# Estimates from a network trained on simulations (not simulated directly)

Crystal  Symmetry  System  Functional  Isotope-pure κ_ph at T = 300 K, averaged over directions (BTE, r2SCAN) [W m-1 K-1]
Bi2Te3  No. 166  temperature: 300  ML-r2SCAN+D4  1.67